Rough figures, taken from calculations and perturbed at random

[approximate r2SCAN] TaN [P-6m2], cobalt hopping via vacancies, WC-type, on Ta's site, paired with a vacancy of Ta: kinetic barrier to long-range diffusion (within the (0 0 1) plane) = 2.94 eV
[approximate r2SCAN] SnO [P4/nmm], migration of interstitial Cr, tetragonal, charge +1, unpaired electrons: 3 (remark: If the spin changes on the way, to 5 unpaired electrons, the barrier in r2SCAN could be as low as 1.24 eV; If the spin changes on the way, to 5 unpaired electrons, the barrier in HSE06 could be as low as 1.06 eV): migration enthalpy (within the (0 0 1) plane) = 1.77 eV
[approximate r2SCAN] Ir, Pt_Ir–V_Ir complex, fcc: migration enthalpy (in all three dimensions) = 2.38 eV
[approximate r2SCAN] BN [F-43m], Fe interstitial in the +2 charge state, zinc-blende (remark: At the highest saddle the closed shell isn't the lowest electronic state): diffusion barrier (in all three dimensions) = 3.49 eV
[approximate r2SCAN] TiSi2, vacancy-mediated Nb_Ti (V_Ti partner), C54: activation energy for migration (in all three dimensions) = 5.02 eV
[approximate HSE06] zinc-blende ZnS, +1 state of Cl_i: migration barrier (in all three dimensions) = 0.86 eV
[approximate r2SCAN] In2O3, mobile interstitial Mn in charge state +3, bixbyite, unpaired electrons: 4 (remark: r2SCAN's barrier changed by +0.40 eV from the smaller supercell to the larger, so it may not be converged in the cell's size): migration energy (in all three dimensions) = 0.62 eV
[approximate HSE06] ZnSe [F-43m], interstitial He diffusion, zinc-blende, charge 0: migration barrier (in all three dimensions) = 0.72 eV
[approximate HSE06] zinc-blende ZnTe, Al interstitial in charge state +1: hopping barrier for long-range diffusion (in all three dimensions) = 1.27 eV
[approximate HSE06] wurtzite ZnO, N(i), q = +1, unpaired electrons: 2: migration barrier (in all three dimensions) = 3.27 eV
[approximate r2SCAN] bixbyite Y2O3, F(O) diffusing via V(O) with charge +3 (remark: The guest and the vacancy have formal charges of one sign, so they may repel, and be kept together only by the definition): rate-limiting migration barrier (in all three dimensions) = 1.31 eV
[approximate r2SCAN] Sc2O3 [Ia-3], Hf_int carrying total charge +2, bixbyite, unpaired electrons: 2: energy barrier for diffusion (excluding formation) (in all three dimensions) = 2.64 eV
[approximate r2SCAN] Cu2O [Pn-3m], Au migration by the interstitial mechanism, cuprite, charge +1 (remark: The lowest form's or the saddle's largest moves, in the smaller cell and then in HSE06, add up to over 0.8 Å, so HSE06's value is less sure): kinetic barrier to long-range diffusion (in all three dimensions) = 0.53 eV
[approximate HSE06] GaAs [F-43m], Zn_int [+2], zinc-blende: migration enthalpy (in all three dimensions) = 0.39 eV
[approximate HSE06] LaAlO3, +2 state of Be atom at an interstitial site, rhombohedral: kinetic barrier to long-range diffusion (in all three dimensions) = 0.9 eV
[approximate r2SCAN] rutile TiO2, N interstitial [+3]: migration energy (in all three dimensions) = 0.9 eV